Estimates, from a fitted model

Columns: ML-estimated thermal conductivity [W/(m K)]; ML-estimated heat of formation [eV atom⁻¹]
monoclinic La6B2Ge3Cl3 (space group No. 10), 4.87 -1.4
Fe2P2H2PbO10, 3.25 -1.9
YGa1.84Al0.16, 16.5 -0.70
Cl3DyHg3P2, 0.84 -1.0
KLaSi2O6, 1.93 -3.3
orthorhombic Sr2Nb2TeO10 (space group No. 61), 1.74 -2.7
La4GaSbS9 (space group P41212), 0.85 -1.8
CaMg2ZrAgF11, 1.36 -3.6
La3Al5O12, 6.8 -3.6
Na0.06K1.94Nd2Ti3O10, 1.92 -3.3
Sr0.8Eu0.2Cl2, 1.06 -2.8
chromium indium sulfide (CrIn2S3), 1.55 -0.70
Ca3Ge2N4, 5.9 -0.9
Ca9MnCu7O17, 3.58 -2.2
tin iridium oxide (SnIrO4), 24.2 -1.4
nickel arsenide (NiAs3), 16.2 -0.19
ScAs0.8352Sb0.0348S0.1, 14.1 -1.5
Ta4SiZn4, 11.7 -0.26
indium cobalt sulfide (InCoS), 4.90 -0.45
BrCl3, 1.06 -0.15
Ba6Sm2Te4O17, 1.04 -2.6
VSiSe3, 2.92 -0.75
Si2H6Te, 4.39 0.00
cubic aluminum magnesium oxide (Al1.95Mg0.05O3) (space group No. 206), 15.6 -3.5
Mn2Fe0.38Co1.62P2, 4.64 -0.60
LaAu4Cu (space group P6/mmm), 25.6 -0.44
nickel oxide (Ni2O), 23.9 -0.62
cadmium indium silver sulfide (Cd3InAgS5), 1.55 -0.65
tetragonal potassium bismuth telluride (K9BiTe6) (space group No. 140), 0.66 -1.0
V2.82Sb0.1Ge1.02Te2, 2.76 -0.43
cubic thulium iron antimonide (TmFeSb) (space group No. 216), 3.95 -0.67
magnesium nickel selenide (Mg3NiSe4), 2.00 -1.1